Surrogate-model predictions

Calculations on the Hf–B complex (Hf_Si–B_Si) in quartz (silicon dioxide) (P3221) with ML-DFT-HSE06 (remark: shallow levels aren't counted) yield a (0/-) thermodynamic transition level above the valence band edge of 2.1 eV.

With estimated DFT-HSE06, we obtain for the Cl–O complex (Cl_i–O_Ge) in germanium-I (remark: shallow levels aren't counted) a (0/-) thermodynamic transition level above the valence band edge of 0.44 eV.

Calculations on the vacancy–Zr complex (V_As–Zr_Ga) in zincblende gallium(III) arsenide with ML-estimated DFT-HSE06 (remark: shallow levels aren't counted) yield a (0/-) thermodynamic transition level above the valence band edge of 1.08 eV.

Calculations on the Sr–Nb complex (Sr_Hf–Nb_Hf) in polar orthorhombic hafnia (Pca21) with surrogate DFT-HSE06 (remark: shallow levels aren't counted) yield a (4-/5-) thermodynamic transition level above the valence band edge of 6.02 eV.

Calculations on the Si–K complex (Si_i–K_i) in diamond cubic silicon with ML-DFT-HSE06 (remark: shallow levels aren't counted) yield a (3+/+) thermodynamic transition level above the valence band edge of 0.17 eV.

Calculations on the Co–Si complex (Co_i–Si_Al) in θ-aluminum oxide (C2/m) with ML-estimated DFT-HSE06 (remark: shallow levels aren't counted) yield a (0/-) thermodynamic transition level above the valence band edge of 6.39 eV.

Calculations on the vacancy–F complex (V_Zn–F_Te) in cubic ZnTe (zinc telluride) (F-43m) with ML-estimated DFT-HSE06 (remark: shallow levels aren't counted) yield a (0/-) thermodynamic transition level above the valence band edge of 0.2 eV.

Calculations on In on Al's site next to interstitial H in wurtzite AlN (P63mc) with ML-DFT-HSE06 (remark: shallow levels aren't counted) yield a (+/-) thermodynamic transition level above the valence band edge of 3.22 eV.

With surrogate DFT-HSE06, we obtain for N on O's site next to Na on Y's site in cubic Y2O3 (Ia-3) (remark: shallow levels aren't counted) a (0/2-) thermodynamic transition level above the valence band edge of 2.62 eV.

With estimated DFT-HSE06, we obtain for the Na–F complex (Na_Mo–F_S) in 2H-molybdenum disulphide (P63/mmc) (remark: shallow levels aren't counted) a (0/-) thermodynamic transition level above the valence band edge of 0.36 eV.

Calculations on the Na–La complex (Na_i–La_C) in diamond (carbon) with ML-predicted DFT-HSE06 (remark: shallow levels aren't counted) yield a (2+/+) thermodynamic transition level above the valence band edge of 0.86 eV.

With ML-DFT-HSE06, we obtain for Te on N's site next to a vacancy of Ga in wurtzite GaN (P63mc) (remark: shallow levels aren't counted) a (+/0) thermodynamic transition level above the valence band edge of 1.35 eV.

Calculations on the vacancy–Ge complex (V_O–Ge_Be) in wurtzite beryllia (P63mc) with surrogate DFT-HSE06 (remark: shallow levels aren't counted) yield a (2-/3-) thermodynamic transition level above the valence band edge of 8.59 eV.

Calculations on the Ga–Cd complex (Ga_P–Cd_In) in cubic indium(III) phosphide (F-43m) with estimated DFT-HSE06 (remark: shallow levels aren't counted) yield a (0/-) thermodynamic transition level above the valence band edge of 1 eV.

With estimated DFT-HSE06, we obtain for the C–In complex (C_i–In_Si) in hafnon (hafnium orthosilicate) (remark: shallow levels aren't counted) a (3+/+) thermodynamic transition level above the valence band edge of 3.05 eV.

With ML-predicted DFT-HSE06, we obtain for the S–Fe complex (S_O–Fe_In) in bixbyite indium(III) oxide (remark: shallow levels aren't counted) a (+/0) thermodynamic transition level above the valence band edge of 1.85 eV.